Slide 4: GeSb (#166) at a glance
ML-estimated lattice constant a: 4.634 angstroms